Rough figures, taken from calculations and perturbed at random.

The entry for a film of tetragonal Li₂CN₂(101) on orthorhombic Si₂N₂O(110) records the approximate r2SCAN+rVV10 ideal work of separation as 1.69 J m-2.
Result for N in Ni at 650 K, approximate r²SCAN level, grain-boundary segregation free energy ΔG_seg: about -0.7 eV.
Using approximate r2SCAN+rVV10 with HSE06 band edges, we find that the Ev(bottom layer) - Ev(top layer) for the 2D heterostructure WTeSe/GeSe (remark: this method failed a lab check: barrier for holes) is -0.1 eV.
The Em (3D, upper bound) for diffusion of the Re_{Ta}-V_{Ta} complex in TaN (tantalum nitride) (No. 187, WC-type), according to approximate r²SCAN, is 4.3 eV.
At the approximate r2SCAN+rVV10 with HSE06 band edges level, the Ev(bottom layer) - Ev(top layer) for the 2D heterostructure In2Se3-tet/ZrNI (remark: this method failed a lab check: barrier for holes) is about 0.2 eV.
With exchange and correlation described by approximate HSE, the E(dopant in In₀.₅Al₀.₅P) − E(dopant in In₀.₅Ga₀.₅P) for interfacial P-site N in the In₀.₅Al₀.₅P/In₀.₅Ga₀.₅P(001) heterostructure (1.55 x 10^14 cm^-2) is about -0.58 eV.
[approximate r2SCAN+rVV10 with HSE06 band edges] The Ec(film) - Ec(substrate) for pyrite-type PtAs₂(100)/cubic Mg₃NF₃(100) is about -2.4 eV.
Based on approximate r²SCAN, the segregation energy at the most favorable site for Y in the Cu matrix (T = 450 K) is estimated at about -1.6 eV.
Approximate HSE | Hf_{Al}–Si_{Al} in corundum (alumina) | binding energy (energy cost of separating the pair) for neutral defects | about 3.21 eV
For the 3D migration barrier for Siᵢ diffusion in CdTe (cadmium telluride) (doubly positive), the approximate HSE value is about 0.77 eV.
The approximate r²SCAN number for the E_seg per defect of a Σ5(210) grain boundary in Ir with S for its roomy atom is -2.26 eV.
The short answer is that the approximate PBE0 (0/-2) transition level above the valence band for Ga_{Mg}–N_{O} in MgO (magnesium oxide) is about 7.14 eV.
The table lists the approximate r2SCAN+rVV10 with HSE06 band edges Ev(bottom layer) - Ev(top layer) for the 2D heterostructure MoSeTe/WSTe (remark: this method failed a lab check: barrier for holes) as 0.6 eV.
